Machine-learning estimates, not calculations

trigonal Ta2C (01-11) grown on tetragonal Ti2N (210) by ML-estimated r²SCAN+rVV10 -> work of separation per unit area 5.14 J m⁻²